A fitted model's guesses for materials that may not exist.

We ran ML-r2SCAN with hybrid band edges on an a-Y0.7Ba0.3O1.35/ML WSe2 gate stack (remark: a learned potential made the glass; this method failed a lab check) and found that its electron barrier is 2.82 eV. When an a-Ga0.8Al0.2O1.5/Si gate stack is calculated with ML-r2SCAN with hybrid band edges, after melting in r2SCAN (remark: this method failed a lab check), the electron barrier is -0.29 eV. When an a-Be0.8Al0.2O1.1/InAlAs2 gate stack is calculated with ML-r2SCAN with hybrid band edges (remark: a learned potential made the glass; this method failed a lab check), the electron barrier is 2.75 eV. When an a-Ho0.6Ti0.4S1.7/GaN gate stack is calculated with ML-r2SCAN with hybrid band edges (remark: a learned potential made the glass; this method failed a lab check; 4f levels left out), the electron barrier is 0.70 eV.